Cu5Hg3 intermetallic (space group Cmcm), (1 0 0) surface; ML-r2SCAN meta-GGA; surface energy per unit area 0.7 J/m²